Estimates, from a fitted model

Columns: ML-estimated band gap energy [eV]; ML-estimated total thermal conductivity [W/(m K)]; ML-estimated bulk modulus B [GPa]
lead zinc chloride Pb2ZnCl6 is 4.3 0.54 27.8
Ba2Sb2Te3O2 is 1.2 0.9 32.0
GaAs0.97P0.03 is 1.4 20 74
CeHS is 1.6 3.0 76
KAl3O8 is 5.6 4.6 94
rubidium titanium silver selenide Rb2TiAg2Se4 is 1.9 0.55 23.0
K5H4Ga3MoO12 is 4.0 1.4 34.3
Bi0.81Sb0.19SeI is 1.3 0.58 22.6